Estimates for ideal, clean interfaces

triiron silicide (100)/sodium chloride (110) interface / surrogate r2SCAN+rVV10 (remark: this method failed a lab check: work of separation) / work of separation per unit area: 0.57 J/m^2